Surrogate-model predictions

Formula; Functional; Remark; Work of separation (WoS) [J/m²]
cubic Ir (111)/cubic VFeSb (110) junction; ML-estimated r2SCAN+rVV10; this method failed a lab check: work of separation; 4.52
monoclinic Nb₂Se (100)/hexagonal PtSn (10-10) junction; ML-estimated r2SCAN+rVV10; -; 1.46